Estimates for ideal, clean interfaces

Cu (110) covered by YbHg (100) was studied in ML-r2SCAN+rVV10, where its work of separation equals 2.83 J/m². Within ML-r2SCAN+rVV10, AlInN2 (100) [wurtzite (11-20)] covered by BaWO4 (001) is found to have a work of separation of 1.79 J/m². ZnSnAs2 (110) covered by V3Ge (110) was studied in ML-r2SCAN+rVV10 (remark: this method failed a lab check: work of separation), where its work of separation equals 3.59 J/m². FeP2 (010) covered by Sr3BiN (110) was studied in ML-r2SCAN+rVV10, where its work of separation equals 0.95 J/m². Nb2AlC (0001) covered by ScSb (100) was studied in ML-r2SCAN+rVV10, where its work of separation equals 2.9 J/m². FeGa3 (001) covered by RuAl (110) was studied in ML-r2SCAN+rVV10 (remark: this method failed a lab check: work of separation), where its work of separation equals 3.31 J/m². Within ML-r2SCAN+rVV10, Fm-3m TbN(100) on Fm-3m AgBr(100) is found to have a work of separation of 0.89 J/m². Within ML-r2SCAN+rVV10, I41md NbAs(001) on Fm-3m LaH2(111) is found to have a work of separation of 2.67 J/m². Within ML-r2SCAN+rVV10, CaMg2N2 (0001) covered by CoAl (111) (remark: this method failed a lab check: work of separation) is found to have a work of separation of 1.9 J/m². Within ML-r2SCAN+rVV10, PrSF (001) covered by Sr2Nb2O7 (010) is found to have a work of separation of 0.76 J/m². Within ML-r2SCAN+rVV10, NaCl (110) covered by Ca4Bi2O (001) is found to have a work of separation of 0.43 J/m². Within ML-r2SCAN+rVV10, Nb3Al2C (100) covered by Ta (100) is found to have a work of separation of 4.6 J/m². Within ML-r2SCAN+rVV10, KNdTe2 (0001) covered by MgH2 (101) is found to have a work of separation of 0.23 J/m². Pt2Ge3 (201) covered by PtCoO2 (01-12) was studied in ML-r2SCAN+rVV10, where its work of separation equals 1.99 J/m². Zr3AlN (001) covered by Cr5B3 (101) was studied in ML-r2SCAN+rVV10, where its work of separation equals 4.43 J/m². ZnGeAs2 (101) covered by NbB2 (0001) was studied in ML-r2SCAN+rVV10 (remark: this method failed a lab check: work of separation), where its work of separation equals 2.76 J/m². R-3m SnSb2Te4(0001) on P-3m1 BaMg2P2(0001) was studied in ML-r2SCAN+rVV10, where its work of separation equals 0.56 J/m². Within ML-r2SCAN+rVV10, SrCl2 (111) covered by Ag (111) (remark: this method failed a lab check: work of separation) is found to have a work of separation of 0.38 J/m². Within ML-r2SCAN+rVV10, R-3c MgCO3(10-14) on I4/mmm Ca4Bi2O(001) is found to have a work of separation of 0.63 J/m². Ru (0001) covered by ZrGe2 (010) was studied in ML-r2SCAN+rVV10, where its work of separation equals 4.05 J/m². Within ML-r2SCAN+rVV10, P63/mmc Ti2InN(10-10) on P42/mnm RuO2(100) is found to have a work of separation of 2.71 J/m². Within ML-r2SCAN+rVV10, R-3m HgIn(11-20) on Imm2 SrSi6N8(110) (remark: this method failed a lab check: work of separation) is found to have a work of separation of 1.81 J/m². Within ML-r2SCAN+rVV10, RbAgO (110) covered by Ti5Te4 (110) (remark: this method failed a lab check: work of separation) is found to have a work of separation of 0.32 J/m². Within ML-r2SCAN+rVV10, P-6m2 ZrTe(10-11) on P63/mmc Li3P(0001) (remark: this method failed a lab check: work of separation) is found to have a work of separation of 1 J/m². HfSe2 (0001) covered by Pd3S (001) was studied in ML-r2SCAN+rVV10 (remark: this method failed a lab check: work of separation), where its work of separation equals 1.06 J/m². Cu2ZnSiS4 (010) covered by MgTe2O5 (010) was studied in ML-r2SCAN+rVV10, where its work of separation equals 0.64 J/m². PtTe (0001) covered by VB2 (10-11) was studied in ML-r2SCAN+rVV10, where its work of separation equals 0.97 J/m². Within ML-r2SCAN+rVV10, LaVO4 (010) covered by In (101) (remark: this method failed a lab check: work of separation) is found to have a work of separation of 0.42 J/m². Within ML-r2SCAN+rVV10, V2AlC (10-10) covered by NiGe (101) is found to have a work of separation of 2.35 J/m². Within ML-r2SCAN+rVV10, Im-3m Fe(110) on Pmmn RuB2(100) is found to have a work of separation of 4.19 J/m². Within ML-r2SCAN+rVV10, Ce(111) on RuO2(110) (rutile structure) (remark: this method has passed no lab check, and failed one on pairs that react) is found to have a work of separation of 5.13 J/m². Within ML-r2SCAN+rVV10, P63/mmc Pt2Si3(0001) on R-3m SrZrN2(10-14) (remark: this method failed a lab check: work of separation) is found to have a work of separation of 1.88 J/m².